Throughout this document, values are a machine-learned model's estimates of what the named functional would produce, not calculations or measurements. Some random noise has been added.

Note that the surrogate r2SCAN best-site segregation energy for Sn substituting for Si where TiC meets Si(111) (remark: an idealized interface) is about -0.7 eV.
In the case of one Ga atom in place of a host Ge atom at the interface of Ni3Ge on Ge(110) (remark: an idealized interface), the dopant segregation energy (positive if the dopant prefers the semiconductor interior to every interface site) from surrogate r2SCAN is -0.61 eV.
Result for Nb at an interstitial site where PtGe2 meets Ge(111) (remark: an idealized interface), surrogate r2SCAN level, segregation energy (dopant energy at the best interface site minus that inside the semiconductor): about -2.8 eV.
Note that the surrogate r2SCAN dopant segregation energy for a single Pt interstitial at the NbH2/Si(110) interface (remark: an idealized interface) is about -2.53 eV.
The incremental interstitial binding energy obtained with surrogate HSE06 for the complex formed when interstitial Pd joins the CV complex in silicon (remark: all defects neutral) is 4.13 eV.
Turning to the Rh/Ge(110) heterointerface hosting interstitial W (remark: an idealized interface), the surrogate r2SCAN interface segregation energy amounts to -3.7 eV.
Surrogate r2SCAN+rVV10 predicts the relaxed separation work for an interface holding a sheet density of 6.4e14 Cl atoms per cm² between CuAu(101) and NaF(001) (rock salt structure) (remark: this method failed a lab check: a work of adhesion's change between two substrates) to be 0.24 J/m².
Note on the nearest-neighbour pair of the As-on-O substitution and interstitial Ag in α-Al2O3: complex binding energy (sum of the two neutral formation energies minus that of the neutral pair) with surrogate HSE06 is about 5.35 eV.
The surrogate r2SCAN result for the work of adhesion (energy per area to part the interface into relaxed surfaces, leaving the impurity where the energy is lower) of TiO2(110) (rutile structure) covered first with C at a dose of 9.1e14 cm^-2 and then with Cu(111) (remark: not checked against measurements) is 0.73 J/m².
Result for a defect pair in ZnO (P63mc) with one Zr atom in an interstitial position next to one N atom in an interstitial position, surrogate HSE06 level, pair binding energy (energy of the isolated neutral defects minus that of the neutral pair): 4.3 eV.
